amorphous SiO2/HfO2 with an oxide layer of 75% Tb and 25% In by ML-r2SCAN meta-GGA (remark: a learned potential made the glass; this method failed a lab check; the HfO2 is largely crystalline) -> threshold voltage shift -0.342 V
a-SiO2/a-HfO2 (oxide layer: 50% Sc + 50% Lu) by ML-r2SCAN meta-GGA (remark: a learned potential made the glass; this method failed a lab check; the HfO2 is largely crystalline) -> threshold voltage shift -0.183 V
amorphous SiO2/HfO2 with an oxide layer of 50% Dy and 50% Ta by ML-r2SCAN meta-GGA (remark: a learned potential made the glass; this method failed a lab check; the HfO2 is largely crystalline) -> threshold voltage shift -0.175 V
amorphous SiO2/HfO2 with an oxide layer of 50% Ra and 50% W by ML-r2SCAN meta-GGA (remark: a learned potential made the glass; this method failed a lab check; the HfO2 is largely crystalline) -> threshold voltage shift -0.810 V
a-SiO2/a-HfO2 (oxide layer: 75% Al + 25% La) by ML-r2SCAN meta-GGA (remark: a learned potential made the glass; this method failed a lab check; the HfO2 is largely crystalline) -> threshold voltage shift -0.162 V
a-SiO2/a-HfO2 (oxide layer: 50% Ta + 50% Y) by ML-r2SCAN meta-GGA (remark: a learned potential made the glass; this method failed a lab check; the HfO2 is largely crystalline) -> threshold voltage shift -0.194 V
a-SiO2/a-HfO2 (oxide layer: 75% Al + 25% Sm) by ML-r2SCAN meta-GGA (remark: a learned potential made the glass; this method failed a lab check; the HfO2 is largely crystalline) -> threshold voltage shift -0.081 V
a-SiO2/a-HfO2 (oxide layer: 75% Ge + 25% Dy) by ML-r2SCAN meta-GGA (remark: a learned potential made the glass; this method failed a lab check; the HfO2 is largely crystalline) -> threshold voltage shift -0.130 V
a-SiO2/a-HfO2 (oxide layer: 75% Nb + 25% C) by ML-r2SCAN meta-GGA (remark: a learned potential made the glass; this method failed a lab check; the HfO2 is largely crystalline) -> threshold voltage shift -0.290 V
a-SiO2/a-HfO2 (oxide layer: 75% Ge + 25% Ce) by ML-r2SCAN meta-GGA (remark: a learned potential made the glass; this method failed a lab check; the HfO2 is largely crystalline) -> threshold voltage shift -0.296 V
amorphous SiO2/HfO2 with an oxide layer of 75% Na and 25% Sm by ML-r2SCAN meta-GGA (remark: a learned potential made the glass; this method failed a lab check; the HfO2 is largely crystalline) -> threshold voltage shift -1.364 V
a-SiO2/a-HfO2 (oxide layer: 75% Na + 25% Sr) by ML-r2SCAN meta-GGA (remark: a learned potential made the glass; this method failed a lab check; the HfO2 is largely crystalline) -> threshold voltage shift -1.528 V